| Formula | Symmetry | System | Theory | Result |
|---|---|---|---|---|
| BiYS₃ | P2₁/m, #11 | - | ML-r2SCAN+D4 | average lattice thermal conductivity κL at 300 K without isotope scattering (Boltzmann transport equation, r2SCAN) 2.8 W/m·K |
| Nb₃V₃Ge₂Te₁₂Se | P1̄, #2 | temperature: 300 | ML-r2SCAN+rVV10 | average lattice thermal conductivity κL at 300 K without isotope scattering (Boltzmann transport equation, r2SCAN) 5 W/m·K |
| Ca2(O2)F5 | Cmmm | at 300 K | ML-r²SCAN | isotopically pure κph 3.0 W/m·K |
| Cs₆PbSe₄ | P6₃mc, #186 | 300 K | ML-r2SCAN+rVV10 | isotopically pure κph 0.3 W/m·K |
| CdInPTe | R3m | - | ML-r²SCAN | average lattice thermal conductivity κL at 300 K without isotope scattering (Boltzmann transport equation, r2SCAN) 9 W/m·K |
| TlAsSeS₃ | P1, #1 | 300 K | ML-r2SCAN+rVV10 | isotopically pure κph 0.5 W/m·K |
| Pb₁₅NbTe₂₄ | C2/m, #12 | 300 K | ML-r2SCAN+rVV10 | isotopically pure κph 0.5 W/m·K |
| BaCuFeO3 | C2 | at 300 K | ML-r2SCAN+U | isotopically pure κph 2.4 W/m·K |
| ordered ZnSe₀.₅S₀.₅ | P3m1, #156 | 300 K | ML-r2SCAN+rVV10 | isotopically pure κph 19 W/m·K |
| Fr₂PtS₂ | P1, #1 | 300 K | ML-r2SCAN+rVV10 | isotopically pure κph 1.5 W/m·K |
| Ge5Ru3Pt2O15 | Pnnm | - | ML-r2SCAN+rVV10 | average lattice thermal conductivity κL at 300 K without isotope scattering (Boltzmann transport equation, r2SCAN) 12 W/m·K |
| Mg7MnGa8Al8O32 | C2 | - | ML-r²SCAN | average lattice thermal conductivity κL at 300 K without isotope scattering (Boltzmann transport equation, r2SCAN) 18 W/m·K |
| Ra₃As₂S₈ | P3̄m1, #164 | - | ML-r2SCAN+rVV10 | average lattice thermal conductivity κL at 300 K without isotope scattering (Boltzmann transport equation, r2SCAN) 0.9 W/m·K |
| AlAsSeS₃ | P1, #1 | 300 K | ML-r²SCAN | isotopically pure κph 5 W/m·K |
| AlMo₄Te₄Se₄ | F4̄3m, #216 | temperature: 300 | ML-r²SCAN | average lattice thermal conductivity κL at 300 K without isotope scattering (Boltzmann transport equation, r2SCAN) 5 W/m·K |
| InAg₆RuCl₁₂ | P2₁/c, #14 | temperature: 300 | ML-r2SCAN+rVV10 | average lattice thermal conductivity κL at 300 K without isotope scattering (Boltzmann transport equation, r2SCAN) 0.4 W/m·K |
| Sc₂CrO₆ | P321, #150 | temperature: 300 | ML-r²SCAN | average lattice thermal conductivity κL at 300 K without isotope scattering (Boltzmann transport equation, r2SCAN) 2.6 W/m·K |
| Na₆Ca₂HfBeS₁₄ | P1, #1 | 300 K | ML-r²SCAN | isotopically pure κph 0.8 W/m·K |
| Ba₂AsS₃N | Pnma, #62 | 300 K | ML-r²SCAN | isotopically pure κph 0.6 W/m·K |
| ordered MnSi₀.₅Sn₀.₅Ag₂Se₂.₅S₁.₅ | Cm, #8 | 300 K | ML-r²SCAN | isotopically pure κph 0.5 W/m·K |
| Li8LaZr6AuS18 | R-3m | at 300 K | ML-r2SCAN+rVV10 | isotopically pure κph 1.3 W/m·K |
| Li2AlF5 | C2/c | at 300 K | ML-r2SCAN+U | isotopically pure κph 4 W/m·K |
| C₃H₁₀Cd₂N₂Se₂ | Cmc2₁, #36 | temperature: 300 | ML-r²SCAN | average lattice thermal conductivity κL at 300 K without isotope scattering (Boltzmann transport equation, r2SCAN) 1.2 W/m·K |
| TiSnS₃ | Pnma, #62 | 300 K | ML-r²SCAN | isotopically pure κph 1.5 W/m·K |